Estimated by a model fitted to DFT

| formula | method | W_sep [J/m^2] |
|---|---|---|
| Nb2GaC(0001) [P63/mmc]/Pd2Si(11-21) [P-62m] interface | ML-r²SCAN+rVV10 | 4.1 |
| Im-3m Fe(100) on P63/mmc Os(0001) | ML-r²SCAN+rVV10 | 5 |
| HoRh(110) [Pm-3m]/ZrW2(110) [Fd-3m] interface | ML-r²SCAN+rVV10 | 3.7 |
| Ba2SnO4(001) [I4/mmm]/MgAl2O4(100) [Fd-3m] interface | ML-r²SCAN+rVV10 | 1.3 |